Rough figures, taken from calculations and perturbed at random

approximate HSE run on wurtzite AlN [P63mc], Hf on Al's site next to Sc on Al's site finished: (+1/0) charge transition level above the VBM = 4.29 eV
approximate HSE run on ferroelectric orthorhombic HfO2, complex of Y incorporated on the Hf sublattice and Mg incorporated on the Hf sublattice (Y_Hf–Mg_Hf) (remark: the host may rearrange around Mg_Hf(+1); the host may rearrange around Y_Hf(+1)) finished: binding energy of the complex for Fermi level at the host's own trapped hole's level (positive = bound) = 0.4 eV
approximate HSE run on 4H-SiC, complex of a C monovacancy and Cl incorporated on the C sublattice (V_C–Cl_C) (remark: Cl_C–v_C(+5) may not be converged; Cl_C–v_C(+4) may not be converged) finished: (+5/+4) charge transition level above the VBM = 0.04 eV
approximate HSE run on ordered Hf0.5Zr0.5O2 [Pc, no. 7], complex of C incorporated on the O sublattice and Al incorporated on the Hf sublattice (C_O–Al_Hf), an ordered alloy finished: binding energy of the complex for (Al_Hf–C_O)[0] from Al_Hf[−1] + C_O[+1] (positive = bound) = 1.37 eV
approximate HSE run on monoclinic Ga2O3, complex of N incorporated on the O sublattice and Al incorporated on the Ga sublattice (N_O–Al_Ga) finished: binding energy of the complex for (Al_Ga–N_O)[0] from Al_Ga[0] + N_O[0] (positive = bound) = -0.32 eV